Estimated by a model fitted to DFT

{"formula": "corundum (alumina)", "case": "(Cr_i–Mg_Al) defect complex", "xc": "surrogate HSE06", "remark": "shallow levels aren't counted", "trap level E_t − E_v (2+/1+) [eV]": 2.18}
{"formula": "rutile (titanium dioxide)", "case": "(Ti_i–Sn_Ti) defect complex", "xc": "ML-HSE06", "remark": "shallow levels aren't counted", "trap level E_t − E_v (4+/3+) [eV]": 2.63}
{"formula": "4H-silicon carbide", "case": "(Na_i–C_i) defect complex", "xc": "ML-predicted HSE06", "remark": "shallow levels aren't counted", "trap level E_t − E_v (2+/1+) [eV]": 0.88}
{"formula": "monoclinic HfO2", "sg": "P21/c", "case": "Lu on Hf's site next to interstitial vanadium (V, which isn't a vacancy)", "xc": "ML-HSE06", "remark": "shallow levels aren't counted", "trap level E_t − E_v (0/1-) [eV]": 4.25}
{"formula": "2H-molybdenum disulfide", "sg": "P6_3/mmc, no. 194", "case": "(Ti_Mo–Ni_Mo) defect complex", "xc": "ML-HSE06", "remark": "shallow levels aren't counted", "trap level E_t − E_v (1-/2-) [eV]": 0.7}
{"formula": "wurtzite aluminum nitride", "case": "(V_N–Cl_N) defect complex", "xc": "ML-predicted HSE06", "remark": "shallow levels aren't counted", "trap level E_t − E_v (5+/3+) [eV]": 0.21}
{"formula": "ordered Hf0.5Zr0.5O2", "sg": "Pc, no. 7", "case": "(Si_Zr–O_Hf) defect complex, ordered alloy structure", "xc": "ML-estimated HSE06", "remark": "shallow levels aren't counted", "trap level E_t − E_v (1+/0) [eV]": 1.49}